La6Y2Po6As3P (P1, no. 1) by ML-DFT-r2SCAN -> predicted band gap 0.67 eV
TmNiPt (P-62m, no. 189) by ML-DFT-r2SCAN (remark: 4f levels left out) -> predicted band gap 0.00 eV
Pd3BeSe (Pmc21, no. 26) by ML-DFT-r2SCAN -> predicted band gap 0.00 eV
BaLaMgZnPt12 (P4mm, no. 99) by ML-DFT-r2SCAN -> predicted band gap 0.00 eV
Y2Pd9Cu (P4/mmm, no. 123) by ML-DFT-r2SCAN -> predicted band gap 0.00 eV
Ac2SeCl2 (R-3m, no. 166) by ML-r2SCAN+rVV10 -> predicted band gap 0.00 eV
Y2CoNiSn4 (Pm) by ML-DFT-r2SCAN -> predicted band gap 0.00 eV
Sc5Mg2Hf2Ga4B16 (R-3m) by ML-DFT-PBEsol -> predicted band gap 0.00 eV